Estimates, from a fitted model

Columns: ML-estimated elastic stiffness c_44 [GPa]; ML-estimated thermal conductivity [W/(cm K)]; ML-estimated average atomic volume [Å³]; ML-estimated modulus of compression [GPa]; ML-estimated θ_D [K]
KCaCl3 | 10 0.019 28.6 24 250
Rb$_{0.97}$K$_{0.03}$ | 1.4 0.46 89.5 2.5 57
TaCu$_{9}$Fe$_{4}$Si$_{6}$ | 90 0.060 12.29 170 410
Na3NdCl6 | 11 0.010 25.8 22 230
Ta$_{0.98}$Nb$_{0.02}$ | 80 0.56 18.04 200 250
GdInSi3CdCo2 | 68 0.14 16.70 110 350
Tb$_{2}$Pb$_{2}$O$_{7}$ | 71 0.016 13.71 160 370
In1.99Mo0.01O3 | 64 0.12 12.82 190 420